Br4CrLi (#74), absolute temperature 300 K; ML-r2SCAN+U; isotopically pure lattice thermal conductivity: 2.10 W/(m K)